- GaNbCd₂ (P4/mmm, #123): ML-r²SCAN average interband contribution to Im(ε) in the 800–2500 nm range 14.8
- Al₂Cu₄ZrCa (P6̄m2, #187): ML-r²SCAN average interband contribution to Im(ε) in the 800–2500 nm range 26.0
- Ga₅Cu₃La₂ (I4₁md, #109): ML-r²SCAN average interband contribution to Im(ε) in the 800–2500 nm range 32.8
- Sn₂V₆Ta₃Ge (Pm, #6): ML-r²SCAN average interband contribution to Im(ε) in the 800–2500 nm range 38.9
- SnRu₅Zr₂Ge₂ (P4/mbm, #127): ML-r²SCAN average interband contribution to Im(ε) in the 800–2500 nm range 18.8
- Ag₇Te₂Se₂ (C2/m, #12): ML-r²SCAN average interband contribution to Im(ε) in the 800–2500 nm range 7.6
- Mo5HfIr4 (P4/mmm): ML-r²SCAN average interband contribution to Im(ε) in the 800–2500 nm range 43.6
- WAl (Pnma): ML-r²SCAN average interband contribution to Im(ε) in the 800–2500 nm range 26.2
- Ca2NiSi (Amm2): ML-r²SCAN average interband contribution to Im(ε) in the 800–2500 nm range 17.0
- Ga₃Ir (I4̄2m, #121): ML-r²SCAN+rVV10 average interband contribution to Im(ε) in the 800–2500 nm range 22.7
- Nb₁₄SeSb (Cmmm, #65): ML-r²SCAN average interband contribution to Im(ε) in the 800–2500 nm range 57.1
- Nb₄B₆Mo₉As₂P₅ (P6₃/mmc, #194): ML-r²SCAN average interband contribution to Im(ε) in the 800–2500 nm range 45.1
- IrPd₃Sr₂Sb₄ (P4̄m2, #115): ML-r²SCAN average interband contribution to Im(ε) in the 800–2500 nm range 32.6
- Ga₂AuMg₆ (C2/m, #12): ML-r²SCAN average interband contribution to Im(ε) in the 800–2500 nm range 67.7
- HgLi₃ (Fm3̄m, #225): ML-r²SCAN average interband contribution to Im(ε) in the 800–2500 nm range 21.8
- Hf21Sc5UNb7C33 (Cmmm): ML-r²SCAN average interband contribution to Im(ε) in the 800–2500 nm range 18.2
- U₃Y₉Ge₄Te₆Se₂ (C2/m, #12): ML-r²SCAN+rVV10 average interband contribution to Im(ε) in the 800–2500 nm range 9.5
- Ir₂Ag₅Sc₁₆Yb (P6̄m2, #187): ML-r²SCAN average interband contribution to Im(ε) in the 800–2500 nm range 35.0
- Ni₃HfMg₂ (P6₃/mmc, #194): ML-r²SCAN average interband contribution to Im(ε) in the 800–2500 nm range 43.6
- Au₂Ru₂Pd₄CoLa₉ (P3̄, #147): ML-r²SCAN average interband contribution to Im(ε) in the 800–2500 nm range 37.8
- NbMg₁₄Au (P4/mmm, #123): ML-r²SCAN average interband contribution to Im(ε) in the 800–2500 nm range 64.8
- Al₁₆Os₇Au₆ (Fm3̄m, #225): ML-r²SCAN average interband contribution to Im(ε) in the 800–2500 nm range 34.9
- Zn₅Si (Amm2, #38): ML-r²SCAN average interband contribution to Im(ε) in the 800–2500 nm range 56.1
- IrZnBiO₆ (P4₂nm, #102): ML-r²SCAN average interband contribution to Im(ε) in the 800–2500 nm range 7.2
- Eu4Mg34Mn3Al3Ru6 (P-4): ML-r²SCAN average interband contribution to Im(ε) in the 800–2500 nm range 51.9
- PbCo₄Sr₂P₃ (P4mm, #99): ML-r²SCAN average interband contribution to Im(ε) in the 800–2500 nm range 25.2
- Ag₅Lu₄La (P4/mmm, #123): ML-r²SCAN average interband contribution to Im(ε) in the 800–2500 nm range 30.3
- Mn₂₁Sb₂OsO₂₁ (Aem2, #39): ML-r²SCAN average interband contribution to Im(ε) in the 800–2500 nm range 3.4
- Ag₈Pd₄Sr (I4/mmm, #139): ML-r²SCAN average interband contribution to Im(ε) in the 800–2500 nm range 29.4
- SnTiMg (I4mm, #107): ML-r²SCAN average interband contribution to Im(ε) in the 800–2500 nm range 25.1
- Ga₄LaLi₂ (R3̄m, #166): ML-r²SCAN average interband contribution to Im(ε) in the 800–2500 nm range 24.1
- GaSrCoSc (F4̄3m, #216): ML-r²SCAN average interband contribution to Im(ε) in the 800–2500 nm range 27.4